A fitted model's guesses for real and hypothetical materials (not calculations).

| crystal | space group | case | method | remark | ionization energy [eV] |
|---|---|---|---|---|---|
| BiScO3 | C2/c | (110) surface, from the bulk band edges | ML-r²SCAN | - | 5.49 |
| (011) Mn(CO<sub>3</sub>)<sub>2</sub> surface | P2<sub>1</sub>/c, no. 14 | from the bulk band edges | ML-r²SCAN | - | 8.97 |
| (010) K<sub>3</sub>AuSi<sub>4</sub> surface | Pmmn, no. 59 | from the bulk band edges | ML-r²SCAN | - | 2.08 |
| (110) La<sub>3</sub>AgO<sub>5</sub> surface | Pbcm, no. 57 | from the bulk band edges | ML-HSE06 | - | 4.91 |
| BaB2O4 | P6322 | (10-11) surface, from the bulk band edges | ML-HSE06 | - | 7.06 |
| (111) Ra<sub>7</sub>Ba<sub>25</sub>O<sub>32</sub> surface | Pm-3m, no. 221 | from the bulk band edges | ML-HSE06 | - | 2.97 |
| (11-20) Cu(BF<sub>4</sub>)<sub>2</sub> surface | P6<sub>3</sub>mc, no. 186 | from the bulk band edges | ML-r2SCAN+rVV10 | - | 9.48 |
| (11-20) CsLaTe<sub>2</sub> surface | R-3m, no. 166 | from the bulk band edges | ML-r2SCAN+rVV10 | - | 4.54 |
| ZrO2 | Pbca | (010) surface, from the bulk band edges | ML-HSE06 | - | 8.56 |
| (01-15) Sr<sub>3</sub>HoRhO<sub>6</sub> surface | R-3c, no. 167 | from the bulk band edges | ML-HSE06 | 4f levels left out | 4.70 |
| (100) ordered Mg<sub>0.5</sub>Cd<sub>0.5</sub>Rh<sub>2</sub>Se<sub>4</sub> surface | C2, no. 5 | from the bulk band edges | ML-r²SCAN | - | 5.36 |
| (010) BiAsO<sub>3</sub> surface | P2/c, no. 13 | from the bulk band edges | ML-HSE06 | - | 6.09 |
| Ba3GdInO6 | R-3c | (05-54) surface, from the bulk band edges | ML-r2SCAN+rVV10 | - | 4.32 |
| (10-11) HSr<sub>3</sub>OsO<sub>6</sub> surface | R-3c, no. 167 | from the bulk band edges | ML-r²SCAN | - | 3.27 |
| (001) BaCuSeF surface | P4/nmm, no. 129 | from the bulk band edges | ML-HSE06 | - | 4.39 |
| SrHf2O5 | Pnma | (001) surface, from the bulk band edges | ML-r²SCAN | - | 6.71 |